Estimates, from a fitted model

# ML-estimated second-order elastic constant C12 [GPa]; ML-estimated Debye temperature θ_D [K]
Rb2PbBr6 = 10.0 120
Rh0.5Os0.5 = 205 440
europium(II) bromide (EuBr2) = 14.9 160
Mg0.96Mn0.04O2H2 = 43.9 570
CeNiSi5 = 57 470
Ga0.8Al0.2NO4 = 18.6 320
NdOI = 30.3 200
MgCu = 58 340
Fe0.47Ni0.53 = 117 430
Cl0.4H1.6 = 2.39 180
Ta0.03Ir0.97 = 245 400
CuRh = 179 360
SrFeS2 = 41.5 290
Tb2Dy2As2O11 = 72 400
MgAu2 = 106 190
FeGe(BO3)2 = 134 670
Al2TeO6 = 165 810
Rb2AgBiBr6 = 18.4 140
BaIn6Si5 = 37.5 250
KBaF3 = 22.8 280
LiRbSeO4 = 20.7 270
Cs2SnI0.2Cl5.8 (#225) = 7.0 130
RbAlTe2 (#227) = 12.5 140
Y0.05La0.95 (#194) = 20.8 150
TeS2 = 8.7 180
Nd3Hf2Zn3SbO14 = 108 400
MoSn2O6 = 175 510
Ga3.4Hg0.6 = 36.9 200
Ti0.7Hf0.3B1.97 = 59 960
Ga0.25Bi3.75S3 = 30.3 160
Nb3Ir0.3Pd0.7 = 129 340
Sr3Ga2(SeO4)3 = 44.7 350